At the ML-r2SCAN with HSE06 band edges level, a substitutional nitrogen impurity at the oxygen site (NO) in KSb$_3$O$_8$ in Cmcm, no. 63 (remark: further charges may be stable) shows a transition level above valence band (+1/0) of 0.47 eV.
At the ML-r2SCAN with HSE06 band edges level, antisite niobium on the scandium sublattice (NbSc) in ScNbO$_4$ in P2/c, no. 13 (remark: further charges may be stable) shows a transition level above valence band (+1/0) of 4.23 eV.